ML estimates for possibly hypothetical materials (not first-principles results).

Compound, Symmetry, Functional, Cohesive energy [eV/atom]
CsLuO2, "R-3m, #166", ML-r2SCAN, 5.56
Cl5K4Rb, "I4/m, #87", ML-r²SCAN+rVV10, 3.39
Bi6B6IrSe24, P1, ML-r²SCAN+rVV10, 3.67
B3C3Ca8, "Amm2, #38", ML-r2SCAN, 4.35
Cu5Fe2Zn, I4/mmm, ML-r2SCAN, 3.74
MgPd7, "Fm-3m, #225", ML-r2SCAN, 4.05
Nb10Pt3Rh2Sb21, "Fddd, #70", ML-r2SCAN, 4.43
Li9Ca2Np3Sn4Te18, C2/m, ML-r2SCAN, 3.40
CaLaGe6, Fm-3m, ML-r2SCAN, 3.94
Cu3LaY, "C2/m, #12", ML-r2SCAN, 4.13
Cs2F6KTl, "C2/m, #12", ML-r2SCAN, 3.60
Cs2Tl2SnBr6, C2/m, ML-r²SCAN+rVV10, 2.94
RuVSe2, P6/mmm, ML-r2SCAN, 4.46
Li6O6Pb2Sr, "R-3, #148", ML-r2SCAN, 4.10
CuMoO12Y6, "I4mm, #107", ML-r2SCAN, 6.72
Bi5CoHf5Zr12, "P-3m1, #164", ML-r2SCAN, 5.37
La6Rh2Au, P-31m, ML-r2SCAN, 4.76
Rb3CrIn2GaI9, P-1, ML-r²SCAN+rVV10, 2.69
CuAu2Zn3, P-3m1, ML-r2SCAN, 2.68
Mg2Ni3O6, "C2/m, #12", ML-r2SCAN, 4.85
VTa4Se6S2, P63/mmc, ML-r²SCAN+rVV10, 5.77
CaK5Sb4Ta, "Cc, #9", ML-r²SCAN+rVV10, 2.99
Mo4O11, "Pnma, #62", ML-r2SCAN, 5.63
Co12Si5, "I4/m, #87", ML-r2SCAN, 4.97
AlBaClO6, "P312, #149", ML-r2SCAN, 4.34
Cs3MnNp2O9, "P-3m1, #164", ML-r2SCAN, 5.25
BaCu2GeS4, "P3_121, #152", ML-r²SCAN+rVV10, 4.34
As2BaMg2, "P-3m1, #164", ML-r2SCAN, 3.39
CuZr4S8, F-43m, ML-r2SCAN, 5.54
Ge18SiTi2V6, "P3m1, #156", ML-r2SCAN, 4.29
Y2BiGe2, P4/mbm, ML-r2SCAN, 4.40
Co7Te, Fm-3m, ML-r2SCAN, 4.25